Within ML-DFT-r2SCAN, K3Hg2Se in Cmcm is found to have an energy of cohesion of 1.76 eV per atom.